{"formula": "LiBRh4O8", "sg": "No. 216", "xc": "ML-r2SCAN", "mdh* [m_e]": 12.9}
{"formula": "C9H13Br2AgO2", "sg": "No. 4", "xc": "ML-r2SCAN+rVV10", "mdh* [m_e]": 5.6}
{"formula": "alpha-diterbium trisulfide", "xc": "ML-r2SCAN+rVV10", "mdh* [m_e]": 1.06}
{"formula": "Mn3Ta2Se8", "sg": "No. 55", "xc": "ML-r2SCAN", "mdh* [m_e]": 3.21}